Estimated by a model fitted to DFT

ML-estimated HSE06 predicts that the nearest-neighbour pair of Mn on the Al sublattice and Fe occupying one La site in rhombohedral LaAlO3 (remark: shallow levels aren't counted) has a charge transition level (-1/-2) below the conduction band minimum of 2.42 eV.